Wherever a method is named below, the value is a machine-learned estimate of what it would give, not a calculation or measurement. Some random noise has been added.

We report the ML-HSE06 binding energy (separated minus paired, all defects neutral) for the Cl interstitial and an interstitial Fe atom on neighbouring sites in germanium as about 0.4 eV.
With ML-HSE06, the defect-defect binding energy for one Te atom in place of a host Si atom directly beside an interstitial F atom in silicon (remark: all defects neutral) is about 1.4 eV.
Turning to the Ru(0001)-on-rock salt-type MgO(001) interface carrying Zr at 10.2 atoms per nm² (remark: this method failed a lab check: a work of adhesion's change between two substrates), the ML-r2SCAN+rVV10 work of separation after relaxation amounts to 1.5 J/m2.
Here the neutral-pair binding energy for one Mn atom in an interstitial position as a nearest neighbour of the Pd_Mg substitutional defect in rock-salt MgO is given by ML-HSE06 as about 4.24 eV.
Our ML-HSE06 estimate of the complex binding energy (sum of the two neutral formation energies minus that of the neutral pair) for one vanadium atom in place of a host W atom in the first coordination shell of a single Li atom replacing W in monolayer WS2 is 0.79 eV.
The ML-HSE06 value of the pair binding energy (energy of the isolated neutral defects minus that of the neutral pair) for Bi at a site normally held by Ge and Hf on the Si sublattice side by side in SiGe, ordered as zinc blende (the real alloy is random) is 1.0 eV.
[ML-r2SCAN] The relaxed separation work for LiF(110) (rock salt structure) covered first with C at 0.77 monolayer coverage and then with Rh(111) (remark: not checked against measurements) is 0.2 J/m2.
Applied to P on a host lattice site at the junction of CaSi and Ge(001) (remark: an idealized interface), ML-r2SCAN gives the bulk-to-interface transfer energy (dopant energy at the best interface site minus that in the semiconductor) as -1.15 eV.
ML-HSE06 | the nearest-neighbour pair of B occupying one Al site and an interstitial Li atom in θ-Al2O3 (remark: all defects neutral) | pair binding energy | 2.38 eV
System: an interstitial H atom and Na occupying one Zn site in adjacent positions in the ZnSe (F-43m) lattice; functional: ML-HSE06; defect-pair binding energy (all species neutral, positive for attraction): 3.1 eV.
The ML-r2SCAN best-site segregation energy (interface minus semiconductor interior) for a single Co interstitial at the plane of contact between Ti3Pt5 and Si(110) (remark: an idealized interface) is -1.82 eV.
Evaluating the work of separation for the Ti(0001)/Ti-ended Ti5Si3(10-11) (Mn5Si3 structure) interface with 1.2e15 C atoms per square centimetre (remark: not checked against measurements) with ML-r2SCAN gives 3.4 J/m².
For the Be/SiGe(001) interface with interstitial Li (remark: an idealized interface), ML-r2SCAN gives the interfacial dopant segregation energy as -0.89 eV.
For one Mo atom adsorbed on the sheet paired with one Au atom adsorbed on the sheet at nearest-neighbour distance in monolayer WSe2, the ML-HSE06 neutral-pair binding energy is 2.6 eV.
Estimated binding energy (cost of moving the two defects far apart, all species neutral) for an extra Cr atom between lattice sites immediately neighbouring a single Pd interstitial in Si (ML-HSE06): about 1.3 eV.
For substitutional As at the interface of Si(110) with an overlayer of CaSi (remark: an idealized interface), the segregation energy (dopant energy at the best interface site minus that inside the semiconductor) at the ML-r2SCAN level of theory is -1.1 eV.
Our ML-HSE06 estimate of the neutral-interstitial binding energy for Si containing the Mn interstitial attached to a single PV defect is about 3.5 eV.
